These calculated values have been blurred a little, so none is exact

According to approximate HSE06, a vacant tin site beside nitrogen on the oxygen site in alpha-SnO (P4/nmm) has a ε(-1/-3) referenced to the valence band edge of 0.17 eV. According to approximate HSE06, the Hf_Zr-Ti_Zr complex in m-ZrO2 has a transition level above valence band (-1/-2) of 5.95 eV. According to approximate HSE06, Hf on Si's site next to a vacancy of N in beta-Si3N4 has a thermodynamic 0/-1 level above the valence band of 2.91 eV. At the approximate HSE06 level, Al on Ge's site next to N on O's site in quartz-type GeO2 shows a thermodynamic -1/-2 level above the valence band of 3.63 eV. According to approximate HSE06, a single O atom replacing C paired with Mg at a site normally held by Si at nearest-neighbour distance in 4H-SiC (P63mc) has a ε(+1/0) referenced to the valence band edge of 0.55 eV. At the approximate HSE06 level, B on Si's site in α-quartz SiO2 shows a thermodynamic charge transition level (+1/0) from the valence band of 0.15 eV. According to approximate HSE06, a single B atom replacing Ga immediately neighbouring one Li atom in place of a host Ga atom in wurtzite GaN (P63mc) (remark: the host may rearrange around B_Ga–Li_Ga(+2); the host may rearrange around B_Ga–Li_Ga(+1)) has a (+2/+1) level measured from the valence band maximum of -0.43 eV. According to approximate HSE06, the Y_La-Y_La pair in A-La2O3 has a +1/0 level relative to the VBM of 0.82 eV. At the approximate HSE06 level, a vacancy on the arsenic site in zinc-blende AlAs (F-43m) shows a +3/+1 ionization level above the VBM of -0.26 eV. At the approximate HSE06 level, substitutional Ti on the Al site next to Y occupying one Al site in α-Al2O3 shows a E(+1/0) − E_VBM of 3.82 eV. According to approximate HSE06, a S_O substitution next to a S_O substitution in monoclinic Ga2O3 has a location of ε(+2/0) above the valence band edge of 2.28 eV. At the approximate HSE06 level, the Hf_Al-N_i complex in wurtzite AlN shows a transition level above valence band (+2/+1) of 0.51 eV.